compound & space group & method & remark & result \\
\hline
La$_{10}$InSi$_{4}$N$_{3}$ & No. 63 & ML-DFT (r2SCAN) & - & bulk resistivity times mean free path along the axis where the product is largest 88 ×10⁻¹⁶ Ω m² \\
Pt$_{5}$SiGa & No. 123 & ML-DFT (r2SCAN) & - & ε$_{1}$ at 633 nm 4.1 \\
FeTiNbO$_{6}$ & No. 147 & ML-r2SCAN+U & - & average acoustic velocity 4.76 km s⁻¹ \\
SrFe$_{5}$B$_{2}$ & No. 160 & ML-DFT (r2SCAN) & probably metallic, and in good metals electrons carry most of the heat & κ$_{L}$,min 1.24 W/m-K \\
CsCaF3 & Pm-3m & ML-r2SCAN+rVV10 shifted to the HSE06 gap & - & E$_{onset}$ (direct absorption, α = 1/μm) 9.12 eV \\
half-Heusler NbFeSb & - & ML-DFT (r2SCAN) & - & phonon free energy F$_{ph}$(200 K) 21.5 meV per atom \\
Ba$_{4}$RuPd$_{2}$ & No. 12 & ML-DFT (r2SCAN) & - & lowest Drude plasma frequency 1.67 eV \\
Mg$_{3}$NF$_{3}$ (100)/TlI (010) interface & - & ML-r2SCAN+rVV10 with HSE06 band edges & - & band offset CBM(Mg$_{3}$NF$_{3}$) − CBM(TlI) 2.54 eV \\
Ga$_{6}$Ge$_{2}$N & No. 225 & ML-DFT (r2SCAN) & - & universal anisotropy index A^U 1.70 \\
Zn8In3Ga5O20 & R3m & ML-DFT (r2SCAN) & - & estimated V(∂E$_{g}$^dir/∂V) -4.16 eV \\
VPd$_{2}$Au & No. 160 & ML-DFT (r2SCAN) & - & absorptive part of the interband relative permittivity at 3 eV 15.8 \\
NbIr$_{3}$ (111)/LaBO$_{3}$ (100) interface & - & ML-r2SCAN+rVV10 with HSE06 band edges & this method failed a lab check & barrier height Φ$_{Bp}$ 3.60 eV \\